Fm-3m MgO(100) on P3121 B2O3(01-11) was studied in ML-r2SCAN+rVV10 (remark: this method failed a lab check), where its work of separation (WoS) equals 0.68 J m⁻². Within ML-r2SCAN meta-GGA, a neutral O monovacancy in TaAlZn2O6 (space group R3) (O-rich limit) is found to have an E_f of 5.57 eV. RuReP (space group Pnma) was studied in ML-r2SCAN meta-GGA, where its E_f equals -0.38 eV/atom. Within ML-r2SCAN with HSE06 band edges, Ba replacing K in Zn2Cd2KAs2P (space group R-3m) (remark: further charges may be stable) is found to have a (0/+1) charge transition level above the VBM of 0.85 eV. Within ML-HSE06 hybrid DFT, FrTlSe2O8 (space group R-3) is found to have an estimated bandgap energy of 3.83 eV. Within ML-r2SCAN+rVV10 with HSE06 band edges, the Hf(0001)–In2O3(110) (bixbyite type) interface is found to have an E_c − E_F at the interface of -0.54 eV. N on O's site in MgO2 (space group Pa-3) was studied in ML-r2SCAN with HSE06 band edges (remark: further charges may be stable), where its (-1/0) charge transition level above the VBM equals 3.33 eV. A dilute Pt impurity in Bi (space group R-3m) was studied in ML-r2SCAN+rVV10, where its E_sol relative to the pure solute element equals 0.73 eV. Within ML-r2SCAN+rVV10 with HSE06 band edges, the Ni3S2(01-12)/Bi2Ti4O11(201) interface (remark: this method failed a lab check) is found to have an E_c − E_F at the interface of 0.68 eV. Within ML-r2SCAN meta-GGA, Sn3Ta on top of a-HfSiO4 (remark: a learned potential made the glass) is found to have a rigid work of separation of 0.26 J m⁻². amorphous Ge39Te51S10 was studied in ML-r2SCAN meta-GGA (remark: a learned potential made the glass), where its static dielectric constant ε_0 equals 24.9. Nb5Si3 on 6H-SiC(0001) was studied in ML-r2SCAN meta-GGA, where its interfacial energy equals 2.48 J m⁻². Lu2Cr2Sn4Pd2Rh (space group I4/mmm) was studied in ML-r2SCAN meta-GGA, where its bulk modulus B_0 equals 103 GPa. Within ML-r2SCAN meta-GGA, Pd5AlTe4 (space group C2) is found to have a bulk modulus B_0 of 85 GPa. the Nb2C(100)/FeAs2(101) interface, fit 2 was studied in ML-r2SCAN+rVV10 with HSE06 band edges (remark: this method failed a lab check), where its E_c − E_F at the interface equals 0.71 eV. Within ML-r2SCAN meta-GGA, a (10-10)-oriented surface of V2AsN (space group P6_3/mmc) is found to have a work function Φ of 4.32 eV.